rhombohedral Br1 Cl1 H1 Y1 [R3m] was studied in ML-r²SCAN+rVV10, where its cohesive energy with SOC equals 4.26 eV atom⁻¹.